A fitted model's guesses for known or invented materials:

* MnVFe2PbI12 (P-3m1): ML-r²SCAN+U+rVV10 hole mass 3.06 m_e
* LaSc0.5In0.5O3/LaAl0.25Sc0.75O3 on Ba0.5Ca0.5ZrO3(001): an ML model of a dielectric-dependent hybrid + spin-orbit coupling (remark: this method failed a lab check) electron barrier from the first layer into the second -0.18 eV
* Gd₂ZnO₄ (Pnma): ML-HSE06 predicted band gap 4.55 eV
* LiPd₄O₅ (P2/m), neutral point defect V(O), O-rich growth conditions: ML-PBEsol formation energy 2.52 eV
* amorphous Si36Y31P21La12 oxynitride with 7% N: ML-r²SCAN+rVV10 (remark: a learned potential made the glass) formation energy -3.16 eV/atom
* face-centered cubic nickel, single silicon impurity atom: ML-r2SCAN heat of solution from its element -1.53 eV
* CsKCd₂P₂ (P3̄m1), (0001) face: ML-r²SCAN+rVV10 ionization energy 1.33 eV
* magnesium tin nitride (I4̄2d), migration of the magnesium vacancy, ion charge: 2, path: the easiest: ML-HSE06 on a learned potential's paths migration barrier 2.52 eV
* β-Al1.5In0.5O3/β-In0.25Ga1.75O3 on β-Ga2O3(010): an ML model of a dielectric-dependent hybrid + spin-orbit coupling (remark: this method failed a lab check) electron barrier from the first layer into the second -1.05 eV
* cubic Si (111) with a rhombohedral CuCrO₂ (11̄02) overlayer: ML-r²SCAN+rVV10 (remark: this method failed a lab check) work of separation 1.86 J/m²
* Pt₂Ga₂O₇ (P2/m), point defect V(O): ML-r²SCAN with HSE06 band edges (remark: further charges may be stable) transition level above valence band (0/-1) 1.87 eV
* KTlRuO₄ (P1̄): ML-r²SCAN+rVV10 formation energy -1.26 eV/atom
* Ir2NbAl5 (I4/mmm): ML-r2SCAN shear modulus 115 GPa
* C₁₃H₁₃N₄O₇P (P1̄): ML-HSE06 electronic permittivity 2.96
* SiO₂ with a CrSi₃ metal gate: ML-r2SCAN (remark: a learned potential made the glass; this method failed a lab check) effective work function 4.32 eV
* Ba₃SrMn₈As₈ (I4̄2m): ML-r²SCAN, quasi-harmonic to first order mean linear thermal expansion at 300 K by r2SCAN 13.9 10⁻⁶/K